ML estimates for possibly hypothetical materials.

Calculations on the Zn(0001)/GeO2(0001) (quartz structure) interface with ML-r²SCAN+rVV10 with HSE06 band edges yield an electron barrier of 0.34 eV.

Calculations on Li4Al2Ga3Fe4 in R-3m with ML-r2SCAN yield a predicted band gap of 0.00 eV.